These calculated values have been blurred a little, so none is exact.

The approximate r2SCAN value of the top of the highest hop in which the guest moves for vacancy-assisted diffusion of substitutional copper on nickel sites in fcc Ni is about 1.44 eV.
Approximate HSE06 predicts the top of the highest hop in which the guest moves for vacancy-assisted diffusion of substitutional sulfur on oxygen sites in tetragonal SrTiO₃ (charge state +2) to be about 0.8 eV.
The approximate r2SCAN top of the highest hop in which the guest moves for vacancy-assisted diffusion of substitutional beryllium on zinc sites in zincblende ZnS (charge state -2) is 1.5 eV.
The approximate r2SCAN number for the top of the highest hop in which the guest moves of vacancy-assisted diffusion of substitutional gallium on indium sites in zincblende InP (charge state -3) is about 2.16 eV.
Note that the approximate r2SCAN top of the highest hop in which the guest moves for vacancy-assisted diffusion of substitutional nickel on calcium sites in fluorite-type CaF₂ (charge state -2, unpaired electrons: 2) is 1.4 eV.
In the approximate r2SCAN description of vacancy-assisted diffusion of substitutional copper on titanium sites in hcp Ti, the top of the highest hop in which the guest moves is 0.6 eV.
The top of the highest hop in which the guest moves for vacancy-assisted diffusion of substitutional aluminum on iridium sites in fcc Ir, according to approximate r2SCAN, is about 0.26 eV.
The approximate HSE06 number for the top of the highest hop in which the guest moves of vacancy-assisted diffusion of substitutional zinc on lanthanum sites in hexagonal La₂O₃ (charge state -4) (remark: The guest and the vacancy have formal charges of one sign, so they may repel, and be kept together only by the definition) is about 0.24 eV.
If you need the top of the highest hop in which the guest moves for vacancy-assisted diffusion of substitutional palladium on aluminum sites in fcc Al, approximate r2SCAN gives 0.40 eV.
